Rough figures, taken from calculations and perturbed at random

formula & space group & system & method & remark & result \\
\hline
m-HfO₂ & - & complex formed by Ta at the Hf position and La at the Hf position (TaHf–LaHf) & approximate HSE06 & - & complex binding energy (neutral defects, positive = bound) 4.86 eV \\
sapphire (Al₂O₃) & - & complex formed by an O self-interstitial and Ge at the Al position (Oᵢ–Ge_Al) & approximate HSE06 & - & complex binding energy ((Ge_Al-Oᵢ)•• formed from Ge_Al• + Oᵢ•, positive = bound) -0.4 eV \\
rutile GeO2 & P42/mnm & As on Ge's site next to N on O's site & approximate HSE06 & - & complex binding energy ((As_Ge-N_O)• formed from As_Ge• + N_O×, positive = bound) 0.19 eV \\
diamond cubic Si & - & complex formed by a substitutional P impurity and a substitutional Au impurity (PSi–AuSi) & approximate HSE06 & - & complex binding energy ((Au_Si-P_Si)′ formed from Au_Si′ + P_Si• + e⁻, positive = bound) 1.46 eV \\
quartz (SiO₂) & P3₂21, no. 154 & complex formed by a F interstitial and C at the Si position (Fᵢ–C_Si) & approximate HSE06 & C_Si–F_i(0) can rearrange into a lower defect; C_Si–F_i can rearrange into a lower defect; F_i can rearrange into a lower defect & complex binding energy ((C_Si-Fᵢ)× formed from C_Si× + Fᵢ×, positive = bound) 0.86 eV \\